ML estimates for possibly hypothetical materials (not first-principles results):

formula, space group, method, result
Th2Sc2SnSiC, C2/m, "ML-r2SCAN, quasi-harmonic to first order", mean linear thermal expansion at 300 K by r2SCAN 8 10⁻⁶/K
Pb11Ge3S2(001) slab, I4/mmm, ML-r2SCAN+rVV10, work function 3.8 eV